Output of a DFT surrogate for real and hypothetical materials

La2Sc7Sb3As2Ir5 [P-62m, no. 189]
functional: ML-r2SCAN
hyperbolic spectral bandwidth Δ(ħω): 0.000 eV

Y2ZrGa2 [P4/mbm, no. 127]
functional: ML-r2SCAN
bare intraband plasma frequency ħω_p: 2.66 eV

ordered Na0.6Li0.4I0.6Cl0.4 [I4/mmm, no. 139]
functional: ML-r2SCAN shifted to the HSE06 gap + spin-orbit coupling
direct absorption edge (α = 10 μm⁻¹): 5.73 eV

Y2ZrGePdSe7 [P42/mmc, no. 131]
functional: ML-r2SCAN
optical polarizability: 51.6 Å³ per formula unit